Machine-learning estimates for possibly hypothetical materials.

With ML-r2SCAN meta-GGA, we obtain for MnPdGe (manganese palladium germanide) in No. 189 a reflectance (650 nm) of 51.9 %.

Calculations on La2ZnGe (lanthanum zinc germanide) in No. 11 with ML-r2SCAN meta-GGA yield a reflectance (650 nm) of 49.9 %.

Calculations on Ca9Zn9Ge3Ir5Pt7 in No. 189 with ML-r2SCAN meta-GGA yield a reflectance (650 nm) of 58.2 %.

Calculations on La2Zn3Ge3 (lanthanum zinc germanide) in No. 47 with ML-r2SCAN meta-GGA yield a reflectance (650 nm) of 69.6 %.

Calculations on the Ca-Sr-Al compound CaSrAl3 in No. 119 with ML-r2SCAN meta-GGA yield a reflectance (650 nm) of 56.5 %.

Calculations on the Y-Sc-Ni-Rh compound YScNiRh in No. 216 with ML-r2SCAN meta-GGA yield a reflectance (650 nm) of 50.1 %.

With ML-r2SCAN meta-GGA, we obtain for Sr2Zn2Ga3 in C2/m a reflectance (650 nm) of 56.0 %.

With ML-r2SCAN meta-GGA, we obtain for Ti4Ni3Rh in R-3m a reflectance (650 nm) of 42.0 %.